Approximate values: calculated results with some random noise added.

The predicted change in electron Schottky barrier height for an amorphous Ti<sub>0.50</sub>Si<sub>0.50</sub> contact on Si (sample 7) with C in place of the Si atom at site 11 in the film (adjacent to 7 Ti and 2 Si), using approximate r²SCAN (VASP, relaxed, k points: 4), is 0.0 eV.
With the approximate DFT (r2SCAN) functional, the vacancy formation energy for V<sub>Al</sub>-mediated Cr<sub>Al</sub> diffusion in aluminum (remark: The lowest form has the vacancy as far from the guest as the definition allows, so they may repel, and be kept together only by the definition) works out to about 1.07 eV.
Entry for Ga on Si's site next to P on Si's site in zinc-blende SiGe (F-43m, an ordered alloy) (remark: Ga_Si–P_Si(0) can rearrange into a lower defect; P_Si(+1) can rearrange into a lower defect): approximate DFT (r2SCAN) E<sub>bind</sub> (isolated defects minus complex) for Ga<sub>Si</sub><sup>-</sup> + P<sub>Si</sub><sup>+</sup> ⇌ (Ga<sub>Si</sub>–P<sub>Si</sub>)<sup>0</sup> = about 0.12 eV.
Approximate DFT (r2SCAN) | V<sub>Sn</sub>-mediated Hf<sub>Sn</sub> diffusion in rutile tin dioxide (-4 charge state) (remark: r2SCAN's barrier changed by -0.36 eV from the smaller supercell to the larger, so it may not be converged in the cell's size) | migration barrier ΔE<sub>m</sub> in all three dimensions (upper limit) | about 3.53 eV
With exchange and correlation described by approximate dielectric-dependent hybrid + spin-orbit coupling, the band offset VBM(BiScO<sub>3</sub>) − VBM(KNbO<sub>3</sub>) for the BiScO<sub>3</sub>/KNbO<sub>3</sub> heterojunction, strained to KTaO<sub>3</sub> (001) is about 0.6 eV.
Question: For the tin-vacancy pair (Sn<sub>Ga</sub>–V<sub>Zn</sub>) in IGZO (P2/m, an ordered alloy), what is the E<sub>bind</sub> (isolated defects minus complex) for Sn<sub>Ga</sub><sup>+</sup> + V<sub>Zn</sub><sup>2-</sup> ⇌ (Sn<sub>Ga</sub>–V<sub>Zn</sub>)<sup>-</sup> in approximate DFT (r2SCAN)? Answer: about 0.7 eV.
The band offset CBM(ZnGeN<sub>2</sub>) − CBM(B<sub>6</sub>As) that approximate r²SCAN+rVV10 with HSE06 band edges assigns to Pna21 ZnGeN2(100) on R-3m B6As(01-12) is about -0.49 eV.
For reference, the approximate hybrid DFT (HSE06) E<sub>bind</sub> (isolated defects minus complex) for neutral defects for the chlorine-molybdenum pair (Cl<sub>S</sub>–Mo<sub>W</sub>) in 2H-tungsten disulfide (P6<sub>3</sub>/mmc) is about 0.1 eV.
Result for the Al<sub>0.875</sub>Ga<sub>0.125</sub>As<sub>0.8125</sub>Sb<sub>0.1875</sub>/Hg<sub>0.4375</sub>Mg<sub>0.5625</sub>S<sub>0.75</sub>Se<sub>0.25</sub> heterojunction, strained to InP (110), approximate HSE06 + spin-orbit coupling level, band offset VBM(Al<sub>0.875</sub>Ga<sub>0.125</sub>As<sub>0.8125</sub>Sb<sub>0.1875</sub>) − VBM(Hg<sub>0.4375</sub>Mg<sub>0.5625</sub>S<sub>0.75</sub>Se<sub>0.25</sub>): 1.37 eV.
Our approximate hybrid DFT (HSE06) estimate of the metastable E<sub>CBM</sub> - E(+/2+) for the hydrogen-hydrogen pair (H<sub>i</sub>–H<sub>i</sub>) in beta-silicon nitride is 1.56 eV.
Note that the approximate r²SCAN with HSE06 band edges Φ<sub>Bp</sub> for Ge(111) with an OsB<sub>2</sub> overlayer (remark: this method failed its lab check) is about 0.01 eV.
